crystal, theory, valence band discontinuity ΔE_v (positive if higher in Si) [eV]
Si(110) on top of CdTe(110), ML-r²SCAN+rVV10 with HSE06 band edges, 0.7